A fitted model's guesses for real and hypothetical materials (not first-principles results):

Calculations on amorphous 77.3SiO2–22.7Ta2O5 (mol%) with ML-DFT (r2SCAN) (remark: a learned potential made the glass) yield a total dielectric constant (electronic + ionic) of 7.23.